Machine-learning estimates, not calculations

KNdTe2(0001) (R-3m) on top of As2SO6(001) (P21212) / ML-estimated r2SCAN+rVV10 / work of separation: 0.6 J/m²
Ba2Nb5O9(001) (P4/mmm) on top of ruthenium diantimonide (110) (Pnnm) / ML-estimated r2SCAN+rVV10 (remark: this method failed a lab check: work of separation) / work of separation: 1.1 J/m²
CaMg2As2(10-11) (P-3m1) on top of strontium chloride (111) (Fm-3m) / ML-estimated r2SCAN+rVV10 / work of separation: 0.3 J/m²
chromium tetraboride (001) (Pnnm) on top of ruthenium aluminide (111) (Pm-3m) / ML-estimated r2SCAN+rVV10 / work of separation: 4.4 J/m²
CaAg(010) (Cmcm) on top of zirconium diboride (10-11) (P6/mmm) / ML-estimated r2SCAN+rVV10 / work of separation: 1.8 J/m²
lead sulfide (111) (Fm-3m) on top of RbLaSe2(11-20) (R-3m) / ML-estimated r2SCAN+rVV10 / work of separation: 0.5 J/m²
Ir(111) on C-ended W2C(110) (ζ-Fe2N structure) / ML-estimated r2SCAN+rVV10 (remark: this method has passed no lab check, and failed one on pairs that react) / work of separation: 3.8 J/m²
iron monostannide (0001) (P6/mmm) on top of RbHgF3(110) (Pm-3m) / ML-estimated r2SCAN+rVV10 (remark: this method failed a lab check: work of separation) / work of separation: 1.9 J/m²
yttrium tetraboride (100) (P4/mbm) on top of terbium(0001) (P63/mmc) / ML-estimated r2SCAN+rVV10 / work of separation: 3 J/m²
tin(101) (I41/amd) on top of zirconium monosilicide (010) (Cmcm) / ML-estimated r2SCAN+rVV10 / work of separation: 1.6 J/m²
divanadium carbide (110) (Pbcn) on top of tantalum triselenide (001) (P21/m) / ML-estimated r2SCAN+rVV10 / work of separation: 3.1 J/m²
Pbcn Mo2C(101) on Fm-3m Ir(100) / ML-estimated r2SCAN+rVV10 / work of separation: 5.2 J/m²
Ir3Si(101) (I4/mcm) on top of LaZn5(0001) (P6/mmm) / ML-estimated r2SCAN+rVV10 / work of separation: 4.1 J/m²
La3TaO7(100) (Cmcm) on top of iron disulfide (100) (Pa-3) / ML-estimated r2SCAN+rVV10 / work of separation: 0.7 J/m²
SrSn(010) (Cmcm) on top of tantalum diarsenide (10-1) (C2/m) / ML-estimated r2SCAN+rVV10 / work of separation: 1.1 J/m²
Im-3m Fe(110) on P4/mmm MnIr(101) / ML-estimated r2SCAN+rVV10 / work of separation: 4.8 J/m²
HoRh(111) (Pm-3m) on top of Mg2PN3(100) (Cmc21) / ML-estimated r2SCAN+rVV10 (remark: this method failed a lab check: work of separation) / work of separation: 2 J/m²
Y(0001) on ZrN(110) (rock salt structure) / ML-estimated r2SCAN+rVV10 (remark: this method has passed no lab check, and failed one on pairs that react) / work of separation: 3.5 J/m²
Pt6Si5(001) (P21/m) on top of Ir4Si5(100) (P21/m) / ML-estimated r2SCAN+rVV10 / work of separation: 3.5 J/m²
P42/mnm TaO2(100) on Pm-3m Pd3Sn(110) / ML-estimated r2SCAN+rVV10 / work of separation: 1.5 J/m²
F-43m BAs(111)B on Fm-3m ThO2(111) / ML-estimated r2SCAN+rVV10 / work of separation: 1.1 J/m²
PtAl(100) (P213) on top of rhodium(100) (Fm-3m) / ML-estimated r2SCAN+rVV10 / work of separation: 3.8 J/m²
SrSi6N8(100) (Imm2) on top of AgCd2GaS4(100) (Pmn21) / ML-estimated r2SCAN+rVV10 / work of separation: 1.8 J/m²
I4/mmm Ca4Bi2O(001) on R-3m NaTlO2(10-14) / ML-estimated r2SCAN+rVV10 / work of separation: 1.1 J/m²
chromium aluminum carbide (10-10) (P63/mmc) on top of BaNb4O6(001) (P4/mmm) / ML-estimated r2SCAN+rVV10 / work of separation: 1.3 J/m²
Pm-3m Ni3Si(100) on P63mc CdS(11-20) / ML-estimated r2SCAN+rVV10 (remark: this method failed a lab check: work of separation) / work of separation: 2.7 J/m²
niobium diboride (0001) (P6/mmm) on top of antimony(0001) (R-3m) / ML-estimated r2SCAN+rVV10 / work of separation: 2.1 J/m²
ytterbium disilicide (11-20) (P6/mmm) on top of Pd7Se4(010) (P21212) / ML-estimated r2SCAN+rVV10 / work of separation: 2.7 J/m²
titanium hydride (101) (I4/mmm) on top of RbLuSe2(10-11) (R-3m) / ML-estimated r2SCAN+rVV10 (remark: this method failed a lab check: work of separation) / work of separation: 0.3 J/m²
VIr3(111) (Pm-3m) on top of SrZn2P2(0001) (P-3m1) / ML-estimated r2SCAN+rVV10 (remark: this method failed a lab check: work of separation) / work of separation: 2.3 J/m²
tantalum nitride (10-10) (P-6m2) on top of KHoS2(10-14) (R-3m) / ML-estimated r2SCAN+rVV10 (remark: this method failed a lab check: work of separation) / work of separation: 0.8 J/m²
Pnma Ni3B(001) on P63/mmc Mg(10-10) / ML-estimated r2SCAN+rVV10 / work of separation: 3.7 J/m²